# Learned estimates of DFT results for known or invented materials (not simulated directly)

formula	symmetry	theory	K0 [GPa]
LiCa2C3H	P4/mbm	ML-DFT-r2SCAN	78
CaInSi4N7	P-6m2	ML-r2SCAN+rVV10	205